Neural-network predictions for known or invented materials (not calculations).

ML-r2SCAN shifted to the HSE06 gap predicts that HfZrGa4O10 (space group C2/c) has a birefringence at 589 nm of 0.06. ML-r2SCAN+rVV10 shifted to the HSE06 gap predicts that C2H8Br3NSn (space group C2/c, #15) has a birefringence at 589 nm of 0.07. ML-r2SCAN+rVV10 shifted to the HSE06 gap gives SrMgTlGaSe8 (space group P4/nbm, #125) a birefringence at 589 nm of 0.4. ML-r2SCAN+rVV10 shifted to the HSE06 gap predicts that FrK3Zr2I3Br9 (space group P-3m1, #164) has a birefringence at 589 nm of 0.03. ML-r2SCAN+U shifted to the HSE06 gap predicts that Ca6Cr2UO12 (space group P-1, #2) has a birefringence at 589 nm of 0.05. ML-r2SCAN shifted to the HSE06 gap gives RbSc3Se5 (space group C2/m, #12) a birefringence at 589 nm of 0.24. ML-r2SCAN+rVV10 shifted to the HSE06 gap gives Zn2Sn2AsP3 (space group C2, #5) a birefringence at 589 nm of 0.11. ML-r2SCAN+rVV10 shifted to the HSE06 gap predicts that calcium chloride iodide (space group Cmcm, #63) has a birefringence at 589 nm of 0.06.